Calculated results with some random noise added

According to approximate r2SCAN, interstitial Zr atoms carrying total charge +2 in GaAs in F-43m (zinc-blende, unpaired electrons: 2) (remark: The search reached its limit of time before it had tried every likely hop, so a lower path is likelier than usual; If the spin changes on the way, to 0 unpaired electrons, the barrier in r2SCAN could be as low as 1.20 eV; If the spin changes on the way, to 0 unpaired electrons, the barrier in HSE06 could be as low as 1.32 eV) has an activation energy for migration (in all three dimensions) of 1.89 eV. According to approximate HSE06, the nearest-neighbour pair of the O vacancy and the N-on-O substitution in hexagonal La2O3 (remark: a level of N_O–v_O may be missing) has a 0/-1 charge-state transition energy above the VBM of 4.15 eV. According to approximate HSE06, Al substituting for Hf paired with Al occupying one Hf site at nearest-neighbour distance in polar orthorhombic HfO2 in Pca21 (remark: the host may rearrange around Al_Hf–Al_Hf(0)) has a (0/-2) level measured from the valence band maximum of 1.81 eV. At the approximate HSE06 level, the Mg_Al substitutional defect next to Hf at a site normally held by Al in theta-Al2O3 shows a complex binding energy, Hf_Al(-1) + Mg_Al(-1) → Hf_Al–Mg_Al(-2) of -0.34 eV.